ML estimates.

La4CuNi2Rh (P21/m, monoclinic) by ML-r2SCAN -> formation energy -0.4 eV/atom
MoNi3 contact on ZnO(10-10) by ML-r²SCAN with HSE06 band edges (remark: this method failed a lab check) -> electron barrier 0.0 eV